Machine-learning estimates, not calculations

In substituting for Zn in the first coordination shell of Sc occupying one Zn site in wurtzite ZnO was studied in estimated HSE06, where its energy gain upon In_Zn(+1) + Sc_Zn(+1) → In_Zn–Sc_Zn(+2) equals -0.45 eV. Within ML-HSE06, the Lu_Ga-Ta_Ga complex in ZB GaAs is found to have a binding energy (positive if they attract) (Lu_Ga(0) + Ta_Ga(+1) → Lu_Ga–Ta_Ga(+1)) of 0.09 eV. O on C's site next to interstitial Na in diamond was studied in estimated HSE06, where its stabilization energy of the pair in O_C(-2) + Na_i(+1) → O_C–Na_i(-1) equals 5.1 eV. A nearest-neighbor pair of Te on the O site and substitutional Sc on the Sn sublattice in rutile SnO2 (P42/mnm) was studied in ML-predicted HSE06, where its binding energy (positive if they attract) (Sc_Sn(-1) + Te_O(0) → Sc_Sn–Te_O(-1)) equals 0.34 eV. A C_i interstitial paired with an extra, interstitial sodium atom in diamond cubic Si (Fd-3m) was studied in ML-predicted HSE06 (remark: shallow levels aren't counted), where its transition level below conduction band (0/-1) equals 0.05 eV. A complex of a vacancy on the Al sublattice and a vacant Al site at nearest-neighbour separation in α-Al2O3 was studied in surrogate HSE06, where its neutral complex dissociation energy equals 1.46 eV. Within estimated HSE06, Si-site Hf with an adjacent Si vacancy [+2] in 3C-SiC is found to have an activation energy for migration of 6.34 eV. The +1 state of the interstitial Mo atom in zinc-blende AlAs was studied in estimated r2SCAN, where its hopping barrier for long-range diffusion equals 1.45 eV.